Neural-network predictions for known or invented materials (not first-principles results)

Within ML-r2SCAN+rVV10, ferroelectric orthorhombic ZrO<sub>2</sub>(100) with a vacancy-ordered double perovskite Cs<sub>2</sub>ZrCl<sub>6</sub>(111) overlayer (remark: this method failed a lab check) is found to have a W<sub>sep</sub> of 0.35 J/m2.
Within ML-r2SCAN+rVV10, P63/mmc K3Sb(10-10) on Fm-3m PbTe(110) (remark: this method failed a lab check) is found to have a W<sub>sep</sub> of 0.53 J/m2.
Within ML-r2SCAN+rVV10, trigonal Ge<sub>2</sub>As<sub>2</sub>Te<sub>5</sub>(0001) with a hexagonal Mg(0001) overlayer (remark: this method failed a lab check) is found to have a W<sub>sep</sub> of 0.60 J/m2.
orthorhombic Y<sub>4</sub>C<sub>5</sub>(110) with a hexagonal Ho(10-11) overlayer was studied in ML-r2SCAN+rVV10 (remark: this method failed a lab check), where its W<sub>sep</sub> equals 2.27 J/m2.
Within ML-r2SCAN+rVV10, cubic ZnS(100) with a hexagonal InN(11-20) overlayer (remark: this method failed a lab check) is found to have a W<sub>sep</sub> of 1.43 J/m2.
Within ML-r2SCAN+rVV10, rhombohedral Sb<sub>2</sub>TeSe<sub>2</sub>(0001) with a hexagonal Hf(10-10) overlayer (remark: this method failed a lab check) is found to have a W<sub>sep</sub> of 2.57 J/m2.
Within ML-r2SCAN+rVV10, orthorhombic TiGe<sub>2</sub>(010) with an orthorhombic Ru<sub>5</sub>Si<sub>3</sub>(100) overlayer (remark: this method failed a lab check) is found to have a W<sub>sep</sub> of 3.86 J/m2.
R-3m RbNdO2(0001) on Fddd TiSi2(010) was studied in ML-r2SCAN+rVV10 (remark: this method failed a lab check), where its W<sub>sep</sub> equals 0.34 J/m2.